Machine-learning estimates, not calculations

ML-r2SCAN+rVV10 run on P63/mmc Dy(0001) on R-3m RbHoSe2(10-14) (remark: this method failed a lab check: work of separation) finished: work of separation = 1.2 J/m²
ML-r2SCAN+rVV10 run on 3C-Ag(110) on rhombohedral BaTiO3(11-20) (remark: this method failed a lab check: work of separation) finished: work of separation = 0.9 J/m²
ML-r2SCAN+rVV10 run on hexagonal TaSi2(0001) on body-centered cubic V(111) finished: work of separation = 4.8 J/m²
ML-r2SCAN+rVV10 run on body-centered cubic Na(100) on cubic YZn(111) finished: work of separation = 1.1 J/m²
ML-r2SCAN+rVV10 run on cubic Ir(100) on body-centered cubic Ta(111) finished: work of separation = 6.2 J/m²
ML-r2SCAN+rVV10 run on cubic HoTe(100) on cubic HfN(100) finished: work of separation = 1.3 J/m²
ML-r2SCAN+rVV10 run on orthorhombic YSi(010) on α-Li2O(111) (remark: this method failed a lab check: work of separation) finished: work of separation = 0.7 J/m²
ML-r2SCAN+rVV10 run on P63/mmc Re(0001) on P-3m1 BaMg2P2(0001) (remark: this method failed a lab check: work of separation) finished: work of separation = 2.3 J/m²
ML-r2SCAN+rVV10 run on hexagonal Zr5Si3(10-10) on orthorhombic PrScO3(001) (remark: this method failed a lab check: work of separation) finished: work of separation = 2.4 J/m²
ML-r2SCAN+rVV10 run on cubic GeTe(110) on tetragonal MgSiAs2(101) finished: work of separation = 0.6 J/m²
ML-r2SCAN+rVV10 run on hexagonal VB2(10-11) on rhombohedral RbHoO2(10-11) (remark: this method failed a lab check: work of separation) finished: work of separation = 0.6 J/m²
ML-r2SCAN+rVV10 run on orthorhombic Hf3AlN(001) on hexagonal Nd(0001) finished: work of separation = 2.4 J/m²
ML-r2SCAN+rVV10 run on Im-3m Fe(100) on I-4 ZnGa2S4(100) (remark: this method failed a lab check: work of separation) finished: work of separation = 1.4 J/m²
ML-r2SCAN+rVV10 run on spinel MgSc2S4(100) on tetragonal WO3(001) finished: work of separation = 1.1 J/m²
ML-r2SCAN+rVV10 run on Im-3m Nb(110) on P21/m HfS3(001) (remark: this method failed a lab check: work of separation) finished: work of separation = 3.1 J/m²
ML-r2SCAN+rVV10 run on Pnma Mg2SiO4(010) on P42/mnm TiO2(100) finished: work of separation = 1.6 J/m²
ML-r2SCAN+rVV10 run on 3C-Ag(111) on tetragonal MoSi2(110) finished: work of separation = 2.3 J/m²
ML-r2SCAN+rVV10 run on Fm-3m SrO(100) on P21/m TiS3(001) finished: work of separation = 0.5 J/m²
ML-r2SCAN+rVV10 run on monoclinic As2Se3(010) on orthorhombic CaB2O4(001) finished: work of separation = 0.3 J/m²
ML-r2SCAN+rVV10 run on NaCl-type TbAs(100) on tetragonal Mo3B2(201) finished: work of separation = 2.3 J/m²
ML-r2SCAN+rVV10 run on Ce(001) on Ti-ended Ti3SiC2(0001) (312 MAX structure) (remark: this method has passed no lab check, and failed one on pairs that react) finished: work of separation = 2.8 J/m²
ML-r2SCAN+rVV10 run on P6/mmm MgB2(10-11) on Fm-3m ScN(100) (remark: this method failed a lab check: work of separation) finished: work of separation = 1.3 J/m²
ML-r2SCAN+rVV10 run on hexagonal Mg(10-10) on orthorhombic CuTe(001) finished: work of separation = 0.7 J/m²
ML-r2SCAN+rVV10 run on orthorhombic MoGe2(101) on TaN(10-11) (P-62m) finished: work of separation = 2.8 J/m²
ML-r2SCAN+rVV10 run on cubic NaCl(110) on rhombohedral ZnPtF6(01-12) finished: work of separation = 0.6 J/m²
ML-r2SCAN+rVV10 run on face-centered cubic Rh(111) on monoclinic MoTe2(001) finished: work of separation = 1.8 J/m²
ML-r2SCAN+rVV10 run on orthorhombic NiFe2O4(100) [spinel (110)] on cubic Rb2Se(110) finished: work of separation = 1.1 J/m²
ML-r2SCAN+rVV10 run on I4/mmm Sr2TiO4(001) on Pnma GdScO3(001) finished: work of separation = 1.1 J/m²
ML-r2SCAN+rVV10 run on trigonal SrMg2Sb2(0001) on cubic SrF2(111) finished: work of separation = 0.6 J/m²
ML-r2SCAN+rVV10 run on cubic YMg(100) on rhombohedral KPrO2(0001) (remark: this method failed a lab check: work of separation) finished: work of separation = 0.3 J/m²
ML-r2SCAN+rVV10 run on cubic Ir(110) on C49 ZrSi2(010) finished: work of separation = 6.1 J/m²
ML-r2SCAN+rVV10 run on rhombohedral HgIn(10-14) on C49 ZrSi2(010) finished: work of separation = 2 J/m²